Approximate values from a learned model for possibly hypothetical materials:

ML-r²SCAN+U run on NpWO6 in Pc, (010) facet finished: E_vac − E_VBM = 7.8 eV
ML-r²SCAN+rVV10 run on LiKSe in P4/nmm finished: ΔEf = -1.4 eV per atom
ML-HSE06 run on amorphous Si–La–O–N (25.9 at.% Si, 12.2 at.% La, 45.1 at.% O and 16.7 at.% N) (remark: a learned potential made the glass) finished: predicted band gap (tail states included) = 4.5 eV
ML-r²SCAN run on Be2AlGa3S8 in P21 finished: effective hole mass = 1.4 m_0
ML-r²SCAN+rVV10 run on Zn3AlAs3 in P-4m2 finished: direction-averaged phonon thermal conductivity of the isotopically pure crystal at 300 K from the Boltzmann transport equation with r2SCAN = 2.8 W/m·K
ML-r²SCAN run on Hg-doped Ag at 450 K finished: Gibbs free energy of grain boundary segregation = -0.1 eV
ML-r²SCAN run on SrCu2Al in Cmcm, Al_Cu–Cu_Al double antisite, charge: 0 finished: total energy change on exchanging the positions of two nearby atoms = 0.6 eV
an ML model of the study of a defect (r²SCAN, against HSE06's band edges, with one trapped carrier's self-interaction removed) run on AgPb3SiSe4Br3 in P63, substitutional nitrogen on the selenium site (remark: further charges may be stable) finished: E_form (mid-gap Fermi level, growth conditions favoring the defect) = 2.5 eV
ML-DD-r²SCANH with spin-orbit coupling run on Zn5TeSe4 in I-4m2 finished: predicted band gap = 2.2 eV
ML-r²SCAN+rVV10 with HSE06 band edges run on Pt (111)/BaF2 (110) interface finished: ΦBn = 5.1 eV
ML-HSE06 run on MgNb2O4 in Pbcm finished: optical permittivity ε_opt = 7.6
ML-HSE06 + SOC run on GaSb/Hg0.1875Cd0.8125Se on CdSe(001) (remark: this method failed a lab check) finished: conduction band step from GaSb to Hg0.1875Cd0.8125Se = -0.8 eV
ML-r²SCAN with HSE06's shift run on amorphous TaTe (atomic ratio Ta:Te = 33:67) (remark: a learned potential made the glass; this method failed a lab check) finished: predicted Tauc gap = 1.4 eV
ML-r²SCAN+U+rVV10 run on BaV2Cr9O23F14 in P21, (100) facet finished: surface energy γ = 0.2 J m-2
ML-r²SCAN+U run on FeAlTeO6 in P-31c, (10-12) surface finished: surface energy γ = 1.3 J m-2
ML-r²SCAN+rVV10 run on FrLuCdSe3 in Cmcm finished: effective mass of electrons = 0.3 m_0
ML-r²SCAN+rVV10 run on Cu2ThI6 in C2/m, neutral iodine monovacancy, I-rich finished: defect formation energy = 2.8 eV
ML-r²SCAN run on Li2SnH6S2O4 in Pmma, at a temperature of 300 K finished: isotope-pure lattice thermal conductivity (LTC) = 3.1 W/m·K
ML-r²SCAN+U and HSE06 run on CsFeF4 in Cmcm finished: εs = 8
ML-r²SCAN run on NaAlTe2 in C2 (remark: without LO-TO splitting) finished: ω_max(Γ) = 339 1/cm
ML-r²SCAN+rVV10 with HSE06 band edges run on R-3c InF3(01-12) on P43212 ZnP2(001) finished: valence band step from ZnP2 to InF3 = -4.7 eV
ML-r²SCAN run on Ba2Hg(BO3)2 in Pnnm finished: predicted band gap = 2.8 eV
ML-r²SCAN+rVV10 with HSE06 band edges run on Ga2Se3 (010) covered by BaSnO3 (110) finished: valence band step from Ga2Se3 to BaSnO3 = -2.4 eV
ML-r²SCAN+rVV10 run on Ti2InN (0001) deposited on rhombohedral Al2O3 (0001) (remark: this method failed a lab check) finished: work of separation = 1.7 J m-2